ML-HSE06+SOC gives In0.3125Ga0.6875As/AlAs0.1875Sb0.8125 on GaSb(110) (remark: this method failed a lab check) a conduction band step from In0.3125Ga0.6875As to AlAs0.1875Sb0.8125 of 1.47 eV. ML-r2SCAN gives the point defect Va_O^{0} in monoclinic Ag2Mn3O8 (C2/m, no. 12) (O-rich regime) an energy of formation of 1.57 eV.